Neural-network predictions (not simulated directly):

- Au3Cu on O-terminated diamond(110): ML-r2SCAN with HSE06 band edges (remark: this method failed a lab check) n-type SBH 2.95 eV
- Ca5Si3/GaN(10-10): ML-r2SCAN with HSE06 band edges (remark: this method failed a lab check) n-type SBH 1.04 eV
- Ti3Rh5/β-Ga2O3(-201): ML-r2SCAN with HSE06 band edges (remark: this method failed a lab check) n-type SBH 0.04 eV
- YAg on H-terminated diamond(001): ML-r2SCAN with HSE06 band edges (remark: this method failed a lab check) n-type SBH 3.78 eV
- RhSn2 on GaN(000-1): ML-r2SCAN with HSE06 band edges (remark: this method failed a lab check) n-type SBH 1.77 eV
- Mo3Ge/c-BN(001): ML-r2SCAN with HSE06 band edges (remark: this method failed a lab check) n-type SBH 3.41 eV
- CuGa2/CdSe(0001): ML-r2SCAN with HSE06 band edges (remark: this method failed a lab check) n-type SBH -0.09 eV
- TaPt2/InP(100): ML-r2SCAN with HSE06 band edges (remark: this method failed a lab check) n-type SBH 0.40 eV
- ReB2/Si(110), with segregated Be: ML-r2SCAN with HSE06 band edges (remark: this method failed a lab check) n-type SBH 0.45 eV
- Mg5Ga2/ZnO(0001): ML-r2SCAN with HSE06 band edges (remark: this method failed a lab check) n-type SBH -0.48 eV
- TaNi2Ga/6H-SiC(000-1): ML-r2SCAN with HSE06 band edges (remark: this method failed a lab check) n-type SBH 1.11 eV
- MgIn/diamond(111): ML-r2SCAN with HSE06 band edges (remark: this method failed a lab check) n-type SBH 4.33 eV
- Pb on AlGaN2(000-1): ML-r2SCAN with HSE06 band edges (remark: this method failed a lab check) n-type SBH 2.77 eV
- V3Pt on ZnSe(001): ML-r2SCAN with HSE06 band edges (remark: this method failed a lab check) n-type SBH 1.38 eV
- Nb3Au/ZnTe(001): ML-r2SCAN with HSE06 band edges (remark: this method failed a lab check) n-type SBH 1.36 eV
- Ta2C/Si(111), with segregated Hf: ML-r2SCAN with HSE06 band edges (remark: this method failed a lab check) n-type SBH 0.34 eV